Ni3SiO5 (space group Pnma) by ML-r2SCAN+U (remark: without LO-TO splitting) => highest zone-center phonon 961 cm⁻¹
Np2CdMgO8 (space group P4/n) by ML-DFT-r2SCAN (remark: without LO-TO splitting) => highest zone-center phonon 778 cm⁻¹
Na2CdSnTe3S (space group Cc) by ML-r2SCAN+rVV10 (remark: without LO-TO splitting) => highest zone-center phonon 324 cm⁻¹
NASICON-type Zr2Na4Ge3O12 by ML-DFT-r2SCAN (remark: without LO-TO splitting) => highest zone-center phonon 929 cm⁻¹